Formula; Symmetry; Functional; Formation enthalpy [eV atom⁻¹]
PbSb2Ti2O8; P-3; ML-r2SCAN; -2.24